Estimated by a model fitted to DFT

[ML-estimated r2SCAN+rVV10] film of thallium(III) fluoride (010) on germanium monosulfide (100): work of separation (WoS) = 0.6 J/m^2
[ML-estimated r2SCAN+rVV10] Fd-3m TiW(100) [bcc (100)] on Pm-3m BaMoO3(100): work of separation (WoS) = 3.6 J/m^2
[ML-estimated r2SCAN+rVV10] film of V3B2(110) on potassium antimonide (0001) (remark: this method failed a lab check: work of separation): work of separation (WoS) = 0.98 J/m^2
[ML-estimated r2SCAN+rVV10] film of Hf5Ge3(10-11) on lanthanum scandate (111) (remark: this method failed a lab check: work of separation): work of separation (WoS) = 2.2 J/m^2
[ML-estimated r2SCAN+rVV10] film of nickel monosilicide (011) on silver(110): work of separation (WoS) = 2.13 J/m^2
[ML-estimated r2SCAN+rVV10] R3m MoS2(0001) on P-4m2 AlGaAs2(100) [zincblende (110)]: work of separation (WoS) = 0.24 J/m^2
[ML-estimated r2SCAN+rVV10] film of RbNdS2(10-11) on calcium iodide (0001): work of separation (WoS) = 0.16 J/m^2
[ML-estimated r2SCAN+rVV10] film of SrHg(111) on strontium zinc oxide (001) (remark: this method failed a lab check: work of separation): work of separation (WoS) = 1.31 J/m^2
[ML-estimated r2SCAN+rVV10] Pm-3n W(110) on Cmcm Sr2Ta2O7(010) (remark: this method failed a lab check: work of separation): work of separation (WoS) = 1.75 J/m^2
[ML-estimated r2SCAN+rVV10] film of LaZn(110) on t-ZrO2(100) (remark: this method failed a lab check: work of separation): work of separation (WoS) = 2.47 J/m^2
[ML-estimated r2SCAN+rVV10] film of NbRu(111) on ZrPtGe(001): work of separation (WoS) = 4.22 J/m^2
[ML-estimated r2SCAN+rVV10] film of magnesium oxide (100) on CsCuO(110): work of separation (WoS) = 0.21 J/m^2
[ML-estimated r2SCAN+rVV10] Cmcm CrB(111) on R-3m GaGeTe(0001) (remark: this method failed a lab check: work of separation): work of separation (WoS) = 0.56 J/m^2
[ML-estimated r2SCAN+rVV10] film of PtSb(10-10) on gadolinium scandate (100) (remark: this method failed a lab check: work of separation): work of separation (WoS) = 0.69 J/m^2
[ML-estimated r2SCAN+rVV10] film of tantalum hemicarbide (0001) on trinickel diselenide (10-11): work of separation (WoS) = 3.28 J/m^2
[ML-estimated r2SCAN+rVV10] Pm-3m CuAu3(111) on R-3m PtCoO2(0001): work of separation (WoS) = 4.28 J/m^2
[ML-estimated r2SCAN+rVV10] Pm-3m HfRu(110) on Pnma Ir2Si(100): work of separation (WoS) = 4.61 J/m^2
[ML-estimated r2SCAN+rVV10] film of hexagonal silicon nitride (10-10) on cubic carbon(111): work of separation (WoS) = 3.18 J/m^2
[ML-estimated r2SCAN+rVV10] film of cadmium(0001) on lead bromide (100) (remark: this method failed a lab check: work of separation): work of separation (WoS) = 0.21 J/m^2
[ML-estimated r2SCAN+rVV10] film of PtIn2(111) on iridium oxide (101): work of separation (WoS) = 1.61 J/m^2
[ML-estimated r2SCAN+rVV10] P6222 CrSi2(10-10) on R-3m CdCN2(01-12): work of separation (WoS) = 1.51 J/m^2
[ML-estimated r2SCAN+rVV10] film of arsenic telluride (100) on AgScSe2(10-10): work of separation (WoS) = 0.35 J/m^2
[ML-estimated r2SCAN+rVV10] P21/m ZrTe3(001) on Fm-3m Co2MnGa(110): work of separation (WoS) = 1.76 J/m^2
[ML-estimated r2SCAN+rVV10] Im-3m V(110) on Pnma Ca2SiO4(100) (remark: this method failed a lab check: work of separation): work of separation (WoS) = 1.13 J/m^2